* trigonal Be₆Co₄Ge₃Os₃Pt₂ in P3m1: ML-r2SCAN Young's modulus (Y) 286 GPa
* Tl3CdI5 in I4/mcm: ML-r2SCAN+U+rVV10 Young's modulus (Y) 21.8 GPa